Crystal, Symmetry, Case, Theory, Remark, Result
BiSb3Te6, Cm, "interstitial H, in the growth that favours it most", ML-r2SCAN+rVV10 with HSE06 band edges, further charges may be stable, E_form (E_F at midgap) 1.63 eV
wurtz-stannite Ag2CdSiS4, -, Pd substitutional on Ag (Pd_{Ag}), "an ML model of the study of a defect (r2SCAN, against HSE06's band edges)", further charges may be stable, E_f(defect) at E_F = (E_V + E_C)/2 for the most favorable chemical potentials 1.05 eV
orthorhombic lithium hexafluoroaluminate, -, "native Al interstitial (Al_{i}), under the most favorable growth conditions for the defect", ML-r2SCAN with HSE06 band edges, further charges may be stable, E_form (E_F at midgap) 0.41 eV
Sr9Eu2N4O6, Pnma, "native Sr interstitial (Sr_{i}), under the most favorable growth conditions for the defect", ML-r2SCAN with HSE06 band edges, further charges may be stable, E_form (E_F at midgap) 3.36 eV
ordered Cd0.8Zn0.2S, R3m, "antisite S on the Zn sublattice (S_{Zn}), under the most favorable growth conditions for the defect", ML-r2SCAN with HSE06 band edges, further charges may be stable, E_form (E_F at midgap) 1.52 eV
SnW2O8, P2_13, "F substitutional on O (F_{O}), under the most favorable growth conditions for the defect", ML-r2SCAN with HSE06 band edges, further charges may be stable, E_form (E_F at midgap) -0.17 eV
Mg2HfO4, C2/m, Tc on Hf's site, "an ML model of the study of a defect (r2SCAN, against HSE06's band edges)", further charges may be stable, E_f(defect) at E_F = (E_V + E_C)/2 for the most favorable chemical potentials 0.95 eV
LiGaTe2 (lithium gallium telluride), Pna2_1, "F substitutional on Te (F_{Te}), under the most favorable growth conditions for the defect", ML-r2SCAN+rVV10 with HSE06 band edges, further charges may be stable, E_form (E_F at midgap) 1.98 eV
AcPO4, I41/amd, "C on O's site, in the growth that favours it most", ML-r2SCAN with HSE06 band edges, further charges may be stable, E_form (E_F at midgap) 4.28 eV
ZnWO3F2, Cmcm, "Ni substitutional on Zn (Ni_{Zn}), under the most favorable growth conditions for the defect", ML-r2SCAN with HSE06 band edges, further charges may be stable, E_form (E_F at midgap) 0.03 eV
RuTe2 (ruthenium ditelluride), Pa-3, "F substitutional on Te (F_{Te}), under the most favorable growth conditions for the defect", ML-r2SCAN with HSE06 band edges, further charges may be stable, E_form (E_F at midgap) 1.56 eV
Ba2TcAlO6, R-3, "Mo substitutional on Tc (Mo_{Tc}), under the most favorable growth conditions for the defect", ML-r2SCAN with HSE06 band edges, further charges may be stable, E_form (E_F at midgap) -0.37 eV
PbSb4Te7, P-3m1, "Pb vacancy (V_{Pb}), under the most favorable growth conditions for the defect", ML-r2SCAN with HSE06 band edges, further charges may be stable, E_form (E_F at midgap) -0.31 eV
MgP2O6 (magnesium metaphosphate), C2/c, "Cl interstitial (Cl_{i}), under the most favorable growth conditions for the defect", ML-r2SCAN with HSE06 band edges, further charges may be stable, E_form (E_F at midgap) 3.04 eV
Ca2Sn (dicalcium stannide), Pnma, "H interstitial (H_{i}), under the most favorable growth conditions for the defect", ML-r2SCAN with HSE06 band edges, further charges may be stable, E_form (E_F at midgap) 0.57 eV
Ca3GeO, Pm-3m, "H interstitial (H_{i}), under the most favorable growth conditions for the defect", ML-r2SCAN with HSE06 band edges, further charges may be stable, E_form (E_F at midgap) 1.36 eV
SrBeS2, I-42d, "Sr vacancy (V_{Sr}), under the most favorable growth conditions for the defect", ML-r2SCAN with HSE06 band edges, further charges may be stable, E_form (E_F at midgap) 0.00 eV
Ca3Ga2P4, C2/c, "Nd substitutional on Ca (Nd_{Ca}), under the most favorable growth conditions for the defect", ML-r2SCAN with HSE06 band edges, further charges may be stable, E_form (E_F at midgap) 0.84 eV
Y3Al3Fe2P8, P2_1/c, "Pd substitutional on Al (Pd_{Al}), under the most favorable growth conditions for the defect", ML-r2SCAN with HSE06 band edges, further charges may be stable, E_form (E_F at midgap) 1.98 eV
monoclinic cobalt diarsenide, -, "C substitutional on As (C_{As}), under the most favorable growth conditions for the defect", ML-r2SCAN with HSE06 band edges, further charges may be stable, E_form (E_F at midgap) 3.46 eV
BaCuAlSi2S7, P31, "interstitial S, in the growth that favours it most", ML-r2SCAN+rVV10 with HSE06 band edges, further charges may be stable, E_form (E_F at midgap) 1.20 eV
CsNaMoO4, F-43m, "O vacancy (V_{O}), under the most favorable growth conditions for the defect", ML-r2SCAN with HSE06 band edges, further charges may be stable, E_form (E_F at midgap) 1.36 eV
BeZnSi2P4, I-4, "Li substitutional on Zn (Li_{Zn}), under the most favorable growth conditions for the defect", ML-r2SCAN with HSE06 band edges, further charges may be stable, E_form (E_F at midgap) 0.58 eV
Mg13Al2Te3S13, P4_12_12, "Te vacancy (V_{Te}), under the most favorable growth conditions for the defect", ML-r2SCAN+rVV10 with HSE06 band edges, further charges may be stable, E_form (E_F at midgap) 1.72 eV
CsNa2YSi6O15, Imma, "antisite Na on the Cs sublattice (Na_{Cs}), under the most favorable growth conditions for the defect", ML-r2SCAN with HSE06 band edges, further charges may be stable, E_form (E_F at midgap) 0.57 eV
ordered CaSe0.5S0.5, P4/mmm, "S vacancy (V_{S}), under the most favorable growth conditions for the defect", ML-r2SCAN+rVV10 with HSE06 band edges, further charges may be stable, E_form (E_F at midgap) -0.50 eV
YGaO3, Pnma, "N substitutional on O (N_{O}), under the most favorable growth conditions for the defect", ML-r2SCAN with HSE06 band edges, further charges may be stable, E_form (E_F at midgap) 2.28 eV
Sr2GaSbO6, I4/m, "Mg substitutional on Ga (Mg_{Ga}), under the most favorable growth conditions for the defect", ML-r2SCAN with HSE06 band edges, further charges may be stable, E_form (E_F at midgap) 0.23 eV
Ga2O3 (gallium oxide), R-3c, "F substitutional on O (F_{O}), under the most favorable growth conditions for the defect", ML-r2SCAN with HSE06 band edges, further charges may be stable, E_form (E_F at midgap) -0.76 eV
SrNbSbO6, P-31c, "Sb vacancy (V_{Sb}), under the most favorable growth conditions for the defect", ML-r2SCAN with HSE06 band edges, further charges may be stable, E_form (E_F at midgap) 6.54 eV
Rb5Na3W4O16, P1, "native Na interstitial (Na_{i}), under the most favorable growth conditions for the defect", ML-r2SCAN with HSE06 band edges, further charges may be stable, E_form (E_F at midgap) -0.56 eV